Formula & Space group & Theory & Result \\
\hline
MgPtSi & Pnma & ML-DFT-r2SCAN & mean linear thermal expansion at 300 K 12.4 ppm/K \\
uranium iron germanide (UFe2Ge2) & I4/mmm, tetragonal & ML-DFT-r2SCAN & mean linear thermal expansion at 300 K 11.2 ppm/K \\
Ti3Co3B2C4 & Cm, monoclinic & ML-DFT-r2SCAN & mean linear thermal expansion at 300 K 6.6 ppm/K \\
gadolinium thorium oxide (Gd2ThO3) & P-62m, hexagonal & ML-r2SCAN, quasi-harmonic to first order & mean linear thermal expansion at 300 K by r2SCAN 8.9 10⁻⁶/K \\